{"formula": "tetragonal YCoGe3", "sg": "I4mm", "xc": "ML-r2SCAN", "maximum integrated spin magnetization within an atomic sphere [Bohr magnetons]": 0.4}
{"formula": "rhombohedral B12Mo3Rh2Au", "sg": "R3m", "xc": "ML-r2SCAN", "maximum integrated spin magnetization within an atomic sphere [Bohr magnetons]": 0.3}
{"formula": "CrRh4ZnPd2", "sg": "P4/mmm", "xc": "ML-r2SCAN", "maximum integrated spin magnetization within an atomic sphere [Bohr magnetons]": 2.5}
{"formula": "hexagonal ScMn6Bi6", "sg": "P6/mmm", "xc": "ML-r2SCAN", "maximum integrated spin magnetization within an atomic sphere [Bohr magnetons]": 4.0}
{"formula": "orthorhombic Al3V13AgP3Pt2", "sg": "Pmmm", "xc": "ML-r2SCAN", "maximum integrated spin magnetization within an atomic sphere [Bohr magnetons]": 1.0}
{"formula": "orthorhombic V2Co3Ir3", "sg": "Pmmm", "xc": "ML-r2SCAN", "maximum integrated spin magnetization within an atomic sphere [Bohr magnetons]": 1.5}
{"formula": "cubic Nb5Co5Pd5Pt2Rh3", "sg": "I-43m", "xc": "ML-r2SCAN", "maximum integrated spin magnetization within an atomic sphere [Bohr magnetons]": 1.8}
{"formula": "Sr3Mg9Al32V8Ga2", "sg": "R3", "xc": "ML-r2SCAN", "maximum integrated spin magnetization within an atomic sphere [Bohr magnetons]": 1.6}
{"formula": "triclinic Ba2MgFe2Sb2As4O18", "sg": "P-1", "xc": "ML-r²SCAN+U", "maximum integrated spin magnetization within an atomic sphere [Bohr magnetons]": 3.4}
{"formula": "orthorhombic Cu2In3NbS8", "sg": "P222_1", "xc": "ML-r2SCAN", "maximum integrated spin magnetization within an atomic sphere [Bohr magnetons]": 0.6}
{"formula": "orthorhombic YMo", "sg": "Cmme", "xc": "ML-r2SCAN", "maximum integrated spin magnetization within an atomic sphere [Bohr magnetons]": 0.2}
{"formula": "triclinic ScV3O6", "sg": "P1", "xc": "ML-r²SCAN+U", "maximum integrated spin magnetization within an atomic sphere [Bohr magnetons]": 1.5}
{"formula": "monoclinic HfMg3ZrNi3O10", "sg": "P2_1", "xc": "ML-r²SCAN+U", "maximum integrated spin magnetization within an atomic sphere [Bohr magnetons]": 1.7}
{"formula": "Bi2FeScO6", "sg": "P21", "xc": "ML-r²SCAN+U", "maximum integrated spin magnetization within an atomic sphere [Bohr magnetons]": 3.9}
{"formula": "tetragonal Cu2MnSb", "sg": "P4/mmm", "xc": "ML-r2SCAN", "maximum integrated spin magnetization within an atomic sphere [Bohr magnetons]": 3.8}
{"formula": "MnAlW2O8", "sg": "P-1", "xc": "ML-r²SCAN+U", "maximum integrated spin magnetization within an atomic sphere [Bohr magnetons]": 4.1}
{"formula": "orthorhombic Hf2Fe2Ni", "sg": "Immm", "xc": "ML-r2SCAN", "maximum integrated spin magnetization within an atomic sphere [Bohr magnetons]": 2.2}
{"formula": "orthorhombic CrCo2Mo13Pd3", "sg": "Imm2", "xc": "ML-r2SCAN", "maximum integrated spin magnetization within an atomic sphere [Bohr magnetons]": 1.9}
{"formula": "tetragonal Y2Ir4AlGe3", "sg": "P-4m2", "xc": "ML-r2SCAN", "maximum integrated spin magnetization within an atomic sphere [Bohr magnetons]": 0.2}
{"formula": "monoclinic Rb2YUTe4", "sg": "P2/m", "xc": "ML-r²SCAN+rVV10", "maximum integrated spin magnetization within an atomic sphere [Bohr magnetons]": 2.8}
{"formula": "monoclinic SrCa3Cu2O6", "sg": "Cm", "xc": "ML-r²SCAN+U", "maximum integrated spin magnetization within an atomic sphere [Bohr magnetons]": 0.6}
{"formula": "Cu4FeC2S7", "sg": "C2", "xc": "ML-r2SCAN", "maximum integrated spin magnetization within an atomic sphere [Bohr magnetons]": 3.0}
{"formula": "CuAu2Zn3", "sg": "Pmm2", "xc": "ML-r2SCAN", "maximum integrated spin magnetization within an atomic sphere [Bohr magnetons]": 0.4}
{"formula": "Ag3GdSb2", "sg": "P-3m1", "xc": "ML-r2SCAN", "maximum integrated spin magnetization within an atomic sphere [Bohr magnetons]": 7.1}